Surrogate-model predictions

With surrogate r2SCAN+rVV10, we obtain for NbIr3 (110) (Pm-3m) grown on BiOF (001) (P4/nmm) (remark: this method failed a lab check: work of separation) an interfacial work of separation of 1.36 J/m². Calculations on VB (001) (Cmcm) grown on TiSi2 (001) (Fddd) with surrogate r2SCAN+rVV10 yield an interfacial work of separation of 4.77 J/m². With surrogate r2SCAN+rVV10, we obtain for YPd3 (111) (Pm-3m) grown on Zr (0001) (P63/mmc) an interfacial work of separation of 3.64 J/m². Calculations on Fd-3m HfMo2(110) on I4/mcm Ba3SiO5(112) with surrogate r2SCAN+rVV10 (remark: this method failed a lab check: work of separation) yield an interfacial work of separation of 1.16 J/m². Calculations on Nb3Si2 (100) (P4/mbm) grown on Ta4N5 (001) (I4/m) with surrogate r2SCAN+rVV10 yield an interfacial work of separation of 3.35 J/m². With surrogate r2SCAN+rVV10, we obtain for YCo5 (10-10) (P6/mmm) grown on CrB (010) (Cmcm) an interfacial work of separation of 4.67 J/m². Calculations on ScPd3 (111) (Pm-3m) grown on PtSe2 (0001) (P-3m1) with surrogate r2SCAN+rVV10 yield an interfacial work of separation of 1.6 J/m². With surrogate r2SCAN+rVV10, we obtain for Pm-3m ThTe(100) on P4/mmm MnPt(101) an interfacial work of separation of 3.34 J/m². Calculations on LuRh2 (110) (Fd-3m) grown on CaTi2O4 (001) (Cmcm) with surrogate r2SCAN+rVV10 yield an interfacial work of separation of 2.13 J/m². Calculations on Pnma Ru2Si(001) on I4/m Ba2CaWO6(101) with surrogate r2SCAN+rVV10 (remark: this method failed a lab check: work of separation) yield an interfacial work of separation of 1.32 J/m². With surrogate r2SCAN+rVV10, we obtain for IrO2 (100) (P42/mnm) grown on SrAl4O7 (001) (C2/c) (remark: this method failed a lab check: work of separation) an interfacial work of separation of 2.25 J/m². Calculations on ThNi2 (10-10) (P6/mmm) grown on Cu2GeTe3 (101) (Imm2) with surrogate r2SCAN+rVV10 yield an interfacial work of separation of 2.69 J/m².